- Mn solute in Al at 800 K: ML-DFT-r2SCAN grain boundary segregation free energy -0.09 eV
- HfMg$_6$Si$_2$Ni$_3$O$_{15}$ in P2$_1$/c, #14: ML-r2SCAN+rVV10, averaged at 300 K ⟨m$_h$*⟩ 7.7 m_0
- V2WO in P-42m, (100) surface: ML-DFT-r2SCAN vacuum work function 3.91 eV
- monolayer WS2 on Ti3C2Cl2: ML-r2SCAN+rVV10 with HSE06 band edges (remark: this method failed a lab check) n-type Schottky barrier 0.83 eV
- C2/c SrAl4O7(110) on P213 ZrOS(110): ML-r2SCAN+rVV10 with HSE06 band edges VBO (SrAl$_4$O$_7$ relative to ZrOS) -1.36 eV
- MnPSe$_3$ in R$\bar{3}$, #148: ML-r2SCAN+rVV10 (remark: without LO-TO splitting) highest phonon wavenumber at q = 0 (without LO–TO splitting) 477 cm⁻¹
- La$_4$Br$_8$Cl$_3$F in Pnma, #62, evaluated at temperature T = 300 K: ML-DFT-r2SCAN isotopically pure lattice thermal conductivity 0.68 W/m·K
- ScAl15Ge16O48 in Pm: ML-DFT-r2SCAN incompressibility 149 GPa
- Zn$_3$Cs$_2$Se$_4$ in Ibam, #72, (010) slab: ML-r2SCAN+rVV10 ionisation energy 4.12 eV
- Al$_6$Ca$_4$LiGe$_6$ in Im$\bar{3}$m, #229: ML-DFT-r2SCAN incompressibility 57 GPa
- K2Na3Li3Zn4Ge4 in P31m: ML-DFT-r2SCAN predicted band gap 0.00 eV
- Ni$_{13}$Pd$_3$ in Amm2, #38: ML-r2SCAN, quasi-harmonic to first order mean linear thermal expansion coefficient at 300 K from r2SCAN 12.2 ppm/°C
- trigonal Ti$_2$O(01$\bar{1}$1)/trigonal CaMg$_2$Bi$_2$(0001): ML-r2SCAN+rVV10 with HSE06 band edges (remark: this method failed a lab check) n-type Schottky barrier 0.36 eV
- TaHf$_2$C in P4/nmm, #129: ML-DFT-r2SCAN unscreened plasma frequency 4.28 eV
- Ge/Hg0.5Zn0.5S0.9375Se0.0625 on Sn(001): ML-HSE06+SOC (remark: this method failed a lab check) VBO (Ge relative to Hg$_{0.5}$Zn$_{0.5}$S$_{0.9375}$Se$_{0.0625}$) 1.25 eV
- CaPd$_2$Hf in I4/mmm, #139: ML-DFT-r2SCAN E$_f$ -0.67 eV per atom